Estimates, from a fitted model

Columns: ML-estimated band gap energy [eV]; ML-estimated formation enthalpy [eV/atom]; ML-estimated static dielectric constant ε(0); ML-estimated Debye θ [K]; ML-estimated highest optical phonon frequency [cm⁻¹]
CuTe₂H₆O₁₀ | 3.19 -1.09 7.4 383 2600
Ba₀.₄Sr₀.₆ReH₉ | 3.67 -0.24 8 291 2100
Lu₆Si₄O₁₇ | 6.86 -3.64 9 429 1000
Tl₀.₀₈Li₀.₉₂I | 4.75 -1.33 14 173 190
IrMgSm₂O₆ | 0.85 -2.81 17 410 680
BaCoSe0.2SO0.8 | 1.17 -1.76 14 261 600
Ni₀.₁₆Zn₀.₈₄O [Fm3̄m, #225] | 3.64 -1.69 15 480 540
In₂Sr₃S₇ | 2.68 -1.59 13 251 370
B₀.₄₁In₀.₀₄Al₀.₀₁Ga₀.₅₄As [P6₃mc, #186] | 1.41 -0.19 13 386 700
CuBiZr₂Se₆ [R3̄, #148] | 0.80 -0.98 35 197 250
Ag₀.₉₆K₀.₀₄In₂Te₃I | 1.34 -0.39 11 137 190
SnAlAgS₄ | 2.32 -0.75 9 245 450
Lu₇AgS₁₁ | 2.42 -2.07 14 252 360
V₂Ba₃Se₉ | 1.09 -1.31 15 171 330
RbDySiS4 | 3.55 -1.66 10 227 540
Cu₀.₅₅Ag₀.₄InTe₁.₂₅O₀.₇₅ | 0.68 -0.67 19 175 480
Li₂S₄SiZn | 3.96 -1.22 7.4 373 550
Cd₂MgAs₂ | 0.64 -0.38 27 231 220
NaAuI4 [Pnma] | 1.26 -0.50 9 106 200
K₂CdTi₂O₆ | 3.63 -2.65 15 398 790
CoSiSe₀.₇O₀.₃ | 0.63 -0.59 25 491 560
CdCr₂S₀.₇₂Te₃.₂₈ | 0.79 -0.51 13 198 310
AlIn3Sb4 | 0.63 -0.18 15 222 310
MnLa₉Te₅Cl₉O₂₃ | 2.96 -2.66 13 299 720
V₈O₁₀Cl₃ | 1.24 -2.41 10 425 680
Zn0.9619Cd0.0401Se0.97Sb0.028 | 2.45 -0.82 9 271 220
Nb₂SrP₂O₁₁ | 3.46 -2.85 23 459 1200
TlGeBr₃ | 2.75 -0.75 19 117 210
Rb₀.₈Ni₀.₁₆Fe₁.₄₄SeS | 0.63 -0.80 11 200 400
Cd₄GeS₆Co₀.₀₀₄₇In₀.₀₀₀₃ | 2.51 -0.68 10 226 380
NaBaSbTe₃ | 1.06 -0.98 23 153 180
Cr₅SiS₄ | 0.77 -0.67 18 392 460